A fitted model's guesses for materials that may not exist.

Crystal, Space group, Method, Bulk modulus [GPa]
In2ZnPtBa, P31m, ML-DFT (PBEsol), 55
V2HgO6, Pbcn, ML-r2SCAN+U, 122
Y5TlTe12Pb8, I2_12_12_1, ML-r2SCAN+rVV10, 44.2
Zn2B2O5, Pbcn, ML-r2SCAN meta-GGA, 123
In2ZnGe2, P6_3/mmc, ML-r2SCAN+rVV10, 58
BeSiN2, Pna21, ML-r2SCAN+rVV10, 240
VK3O4, Pmn2_1, ML-r2SCAN meta-GGA, 32.8
VNiCu2, F-43m, ML-r2SCAN meta-GGA, 184
Sr3Se18F2, Cm, ML-r2SCAN+rVV10, 22.5
RuMo2, I4/mmm, ML-r2SCAN meta-GGA, 280
ordered Hf0.5Zr0.5AsTe, C2/m, ML-r2SCAN meta-GGA, 67
Ag15Ni10Sc4Tb6, Immm, ML-r2SCAN meta-GGA, 100